- monoclinic Pt4GeSi3 (Pm, #6): ML-r²SCAN bulk modulus 183 GPa
- C5H5Cs (Pnma): ML-r2SCAN+rVV10, quasi-harmonic to first order mean linear thermal expansion at 300 K by r2SCAN 29.9 10⁻⁶/K
- monolayer GaS contacted by Rh(110): ML-r2SCAN+rVV10 with HSE06 band edges (remark: this method failed a lab check) electron barrier 0.97 eV
- monolayer MoTe2 on AuIn2(111): ML-r2SCAN+rVV10 with HSE06 band edges (remark: this method failed a lab check) electron barrier 0.53 eV